Cu3Au(111) on WSi2(001) (molybdenum disilicide structure) | ML-r2SCAN+rVV10 (remark: this method failed a lab check) | reversible work per unit area to separate the interface into two free surfaces 3.1 J/m²
Pt3Sn (111) deposited on Y2O3 (110) | ML-r2SCAN+rVV10 (remark: this method failed a lab check) | reversible work per unit area to separate the interface into two free surfaces 1.4 J/m²
Au (001) deposited on LaAlO3 (10−10) | ML-r2SCAN+rVV10 (remark: this method failed a lab check) | reversible work per unit area to separate the interface into two free surfaces 0.8 J/m²
Ni (111) deposited on HfC (110) | ML-r2SCAN+rVV10 (remark: this method failed a lab check) | reversible work per unit area to separate the interface into two free surfaces 4.6 J/m²